Learned estimates of DFT results for known or invented materials (not calculations).

formula, symmetry, method, birefringence at long wavelengths
Ba4Ca3O48Sr9Ti16, "P-1, triclinic", ML-r2SCAN shifted to the HSE06 gap, 0.032